Compound, Symmetry, Functional, Bulk modulus [GPa]
Cu2(TaO4)F, #15, ML-r2SCAN+U, 137
LaNb3O8, #51, ML-r2SCAN, 180
Sr2Cu2Si, Fdd2, ML-r2SCAN, 47
CsMn2Tl3Br8, #1, ML-r2SCAN+rVV10, 15